Output of a DFT surrogate (not calculations):

When the v_O[0] defect in Ho4O13Pb4 in F-43m, no. 216 (oxygen-rich environment) is calculated with ML-DFT-r2SCAN, the defect formation enthalpy ΔH_f is 0.7 eV. We ran ML-DFT-HSE06 on amorphous Si45Ta32Al23 oxide (remark: a learned potential made the glass) and found that its estimated E_g including tail states is 4.9 eV. We ran ML-DFT-r2SCAN on Ag5Ir6P6Pt5 in P4/mbm, no. 127 and found that its estimated band gap is 0.0 eV. We ran an ML model of a dielectric-dependent hybrid+SOC on BiScO3/AgTaO3 on a (001) SrHf0.75Ti0.25O3 substrate (remark: this method failed a lab check) and found that its conduction band offset E_c(AgTaO3) − E_c(BiScO3) is -0.3 eV.